Surrogate-model predictions for real and hypothetical materials (not first-principles results):

With ML-DFT-r2SCAN, we obtain for amorphous Al56Si34Ti10 oxynitride with 21% N (remark: a learned potential made the glass) a predicted gap with tail states of 2.36 eV.
With ML-r²SCAN+D3, we obtain for amorphous As₀.₃₉Se₀.₃₁Te₀.₃ (remark: a learned potential made the glass) a predicted gap without tail states of 1.26 eV.
Calculations on amorphous Si₀.₈₄Ta₀.₁₃Mg₀.₀₃O₂.₀₄ with ML-DFT-r2SCAN (remark: a learned potential made the glass) yield a predicted gap with tail states of 4.05 eV.
With ML-DFT-HSE06, we obtain for amorphous silicon scandium magnesium oxynitride (Sc/(Si+Sc+Mg) = 0.17, Mg/(Si+Sc+Mg) = 0.08, N/(N+O) = 0.22) (remark: a learned potential made the glass) a predicted gap with tail states of 4.51 eV.
Calculations on amorphous Se₀.₆₂As₀.₁₉Ga₀.₁₄Mg₀.₀₅ with ML-r²SCAN+D3 (remark: a learned potential made the glass) yield a predicted gap without tail states of 1.66 eV.
Calculations on amorphous Se₀.₄₁As₀.₃₃Te₀.₁₅Ge₀.₁₁ with ML-r²SCAN+D3 (remark: a learned potential made the glass) yield a predicted gap without tail states of 1.47 eV.
With ML-DFT-HSE06, we obtain for amorphous strontium silicon oxynitride (Si/(Sr+Si) = 0.4, N/(N+O) = 0.25) (remark: a learned potential made the glass) a predicted gap with tail states of 3.46 eV.
With ML-DFT-HSE06, we obtain for amorphous germanium aluminum oxynitride (Al/(Ge+Al) = 0.04, N/(N+O) = 0.4) (remark: a learned potential made the glass) a predicted gap with tail states of 3.37 eV.
Calculations on amorphous Se₀.₅₃Te₀.₂₈Ge₀.₁₉ with ML-DFT-HSE06 (remark: a learned potential made the glass) yield a predicted gap without tail states of 1.87 eV.
With ML-r²SCAN+D3, we obtain for amorphous Ge20Sb33Ga5Te42 (remark: a learned potential made the glass) a predicted gap without tail states of 0.96 eV.
With ML-DFT-r2SCAN, we obtain for amorphous lanthanum aluminum silicon oxide (Al/(La+Al+Si) = 0.4, Si/(La+Al+Si) = 0.11) (remark: a learned potential made the glass) a predicted gap with tail states of 4.19 eV.
With ML-DFT-HSE06, we obtain for amorphous Se₀.₄₈Ge₀.₃Si₀.₂₂ (remark: a learned potential made the glass) a predicted gap without tail states of 1.96 eV.